Estimates, from a fitted model

For each compound: ML-estimated lattice constant c [Å]; ML-estimated bulk modulus K [GPa]
Ag₉Ge₄Sr [I4/mcm] = 8.16 81
KLa₃Sb₅ [P6₃/mcm] = 7.03 46.0
YMn₁.₁₂Fe₀.₈₈Si₂ [I4/mmm] = 9.41 117
Fe5AsLa2 [I4/mcm] = 12.32 83
B₄Li₃NaO₈ [R3̄] = 9.42 52
LiNiSb [P6₃mc] = 5.39 76
CrDy₆Sb₂ [P6̄2m] = 5.40 61
Na₀.₇Li₃.₃H₈N₄ [I4̄] = 9.82 21.3